# Surrogate-model predictions for possibly hypothetical materials (not simulated directly)

Within ML-r2SCAN, the (111) surface of Ca2ZrSiN4 (P2/m) is found to have a predicted surface band gap of 0.98 eV.
a (110)-oriented K2YSbTe2Pb2 surface (P1) was studied in ML-r2SCAN+rVV10, where its predicted surface band gap equals 0.90 eV.
The (101) surface of NiGdO(PO4) (Pnma) was studied in ML-r2SCAN+U, where its predicted surface band gap equals 2.48 eV.
a (101)-oriented KRbLiCl3 surface (Pnma) was studied in ML-r2SCAN+rVV10, where its predicted surface band gap equals 5.34 eV.